Neural-network predictions.

When Ge₂₁Si₆Se₄₀S₃₃ glass is calculated with an ML model of a learned potential, the dens. is 3.02 g cm⁻³.
We ran ML-r²SCAN on amorphous La59Y41 oxide (remark: a learned potential made the glass) and found that its DC dielectric constant is 22.9.
We ran ML-r²SCAN on a largely disordered BeV electrode on amorphous HfO₂ (remark: a learned potential made the glass; this method failed a lab check) and found that its effective work function (EWF) is 3.76 eV.
We ran ML-HSE06 on Co2IrF8 (C2/m) and found that its estimated bandgap energy is 2.18 eV.
We ran ML-r2SCAN+rVV10 with HSE06 band edges on P-6m2 MoC(10-10) on P-3c1 Mg4Ta2O9(0001) (remark: this method failed a lab check) and found that its electron injection barrier is 4.49 eV.
When an Au₃Zn/O-terminated diamond(001) Schottky junction is calculated with ML-r²SCAN, the specific interfacial energy is -1.35 J/m².
When MnGeO4 (P-62m) is calculated with ML-r2SCAN+U, the estimated bandgap energy is 1.65 eV.
We ran ML-r2SCAN+rVV10 on SnAl₂Cs₈Sb₆ (Fd3̄m) and found that its effective mass of electrons is 0.70 m₀.
We ran ML-r²SCAN on OsTb₂B₆ (Pbam) and found that its E_f is -0.72 eV per atom.
When Rh₄FeCuO₈ (F4̄3m) is calculated with ML-HSE06, the estimated bandgap energy is 1.54 eV.
When Si₇₃H₂₇ glass (at.%, density 2.102 g/cm³) is calculated with ML-r2SCAN+rVV10 (remark: a learned potential made the glass), the energy of formation ΔE_f is 0.22 eV per atom.
We ran ML-r²SCAN on the interchange of one Ni atom and one Cu atom in CuNi₅ (P4/mmm) (charge: 0) and found that its formation energy of a close antisite pair is -0.10 eV.
When the La₂PBr₂ homobilayer is calculated with ML-r2SCAN+rVV10 (remark: this method failed a lab check), the interlayer separation energy is 0.203 J/m².
When VK₃H₆ (P2₁/c) is calculated with ML-r2SCAN+rVV10, the estimated bandgap energy is 1.13 eV.
We ran ML-r²SCAN on the interchange of one Li atom and one Ge atom in LiSc₃GeS₇ (P6₃) (charge: 0) and found that its formation energy of a close antisite pair is 2.32 eV.
We ran ML-HSE06+SOC on the InAsP (P fraction 0.9375)/GaAs heterojunction on a (001) GaAs substrate (remark: this method failed a lab check) and found that its CBO (GaAs − InAs₀.₀₆₂₅P₀.₉₃₇₅) is 0.17 eV.
We ran ML-r2SCAN+rVV10 with HSE06 band edges on Fm-3m ThN(100) on F-43m CdS(100), fit 2 (remark: this method failed a lab check) and found that its electron injection barrier is -0.06 eV.
When 1L arsenene/Ca₂N is calculated with ML-r2SCAN+rVV10, the rigid work of separation is 1.72 J/m².
When glassy Y₃₈Al₃₇Si₂₅ is calculated with ML-r²SCAN (remark: a learned potential made the glass), the energy of formation ΔE_f is -0.48 eV per atom.
When a Gd₃Si₅/GaP(001) Schottky junction is calculated with ML-r²SCAN, the specific interfacial energy is -0.07 J/m².
When amorphous Hf44Sc37Y19 oxide is calculated with ML-r2SCAN+rVV10 (remark: a learned potential made the glass), the energy of formation ΔE_f is -3.77 eV per atom.
When 1L PtS₂/Pd(100) is calculated with ML-r2SCAN+rVV10 with HSE06 band edges (remark: this method failed a lab check), the electron injection barrier is 1.23 eV.
When a (101)-oriented surface of Tl₃Er₅ (I4/mcm) is calculated with ML-r2SCAN+rVV10, the workfunction is 3.64 eV.
We ran ML-r²SCAN on Au₃Ga₂NaSe₅S₂ (Cm) and found that its electronic contribution to the dielectric constant from r2SCAN is 7.69.